Surrogate-model predictions for known or invented materials (not simulated directly):

ML-r²SCAN run on Ni2NbGe (P4/mmm) finished: cell volume per atom = 13 A^3/atom
ML-r²SCAN run on La3Mg2Ag2Sn2Rh3Pb3 (F-43m) finished: cell volume per atom = 23 A^3/atom